Surrogate-model predictions

monoclinic hafnium dioxide, Ca substitutional on Hf adjacent to a N interstitial defect by ML-estimated HSE06 => binding energy (positive if they attract) (Ca_Hf(-2) + N_i(+2) → Ca_Hf–N_i(0)) 1.7 eV